Estimated by a model fitted to DFT

formula	symmetry	case	functional	remark	result
hafnon (HfSiO4)	-	H_i defect paired with Ge at a site normally held by Si at nearest-neighbour distance	ML-predicted HSE06	shallow levels aren't counted	ε(+1/-1) referenced to the valence band edge 4.52 eV
β-Si3N4	-	complex of a Na_Si substitution and O at a N site	surrogate HSE06	shallow levels aren't counted	-1/-2 ionization level above the VBM 1.78 eV
bulk 2H-MoS2	-	V_S-Co_i complex	surrogate HSE06	shallow levels aren't counted	thermodynamic +1/0 level above the valence band 0.17 eV
zinc-blende BAs	-	Cu occupying one B site as a nearest neighbour of Li occupying one B site	ML-estimated HSE06	shallow levels aren't counted	transition level above valence band (-2/-3) 1.43 eV
monoclinic HfO2	-	In_Hf-Mn_i pair	estimated HSE06	shallow levels aren't counted	transition level above valence band (-1/-2) 4.67 eV
α-Al2O3	-	Na_Al-Cu_i pair	estimated HSE06	shallow levels aren't counted	ε(-1/-3) − E_V 7.88 eV
zinc-blende GaAs	F-43m	O_As-Sc_Ga pair	ML-HSE06	shallow levels aren't counted	+1/-1 charge-state transition energy above the VBM 0.89 eV
β-Ga2O3	-	Sn substituting for Ga and substitutional W on the Ga site side by side	surrogate HSE06	shallow levels aren't counted	(+2/+1) level measured from the valence band maximum 3.23 eV
diamond	-	Bi_C substitutional defect and the Na interstitial side by side	ML-HSE06	shallow levels aren't counted	+1/0 thermodynamic level (from VBM) 2.56 eV
4H-SiC	-	Au_C-Mo_Si pair	ML-predicted HSE06	shallow levels aren't counted	location of ε(0/-1) above the valence band edge 1.71 eV
Hf0.5Zr0.5O2 in hafnia's polar orthorhombic form, with Hf and Zr in alternate (001) planes	-	nearest-neighbour configuration of the C_O substitutional defect and the F interstitial	estimated HSE06	shallow levels aren't counted	transition level above valence band (+1/0) 3.29 eV
wurtzite AlN	-	one C atom in an interstitial position in the first coordination shell of the B_Al substitutional defect	ML-predicted HSE06	shallow levels aren't counted	ε(0/-1) − E_V 3.91 eV
MgO	Fm-3m	1NN complex of a single Re atom replacing Mg with the Cu-on-Mg substitution	estimated HSE06	shallow levels aren't counted	ε(0/-1) − E_V 5.26 eV
rhombohedral LaAlO3	-	nearest-neighbour configuration of the Ti-on-La substitution and Ge at a site normally held by La	ML-predicted HSE06	shallow levels aren't counted	ε(+2/+1) above the valence band maximum 3.22 eV
cubic Sc2O3	-	complex of a Sn_Sc substitution and a Cr atom at an interstitial site	estimated HSE06	shallow levels aren't counted	transition level for -1/-2 relative to the VBM 5.54 eV
2H-WS2	P63/mmc	nearest-neighbour pair of one Si atom in place of a host S atom and an extra K atom between lattice sites	ML-estimated HSE06	shallow levels aren't counted	0/-1 charge-state transition energy above the VBM 0.76 eV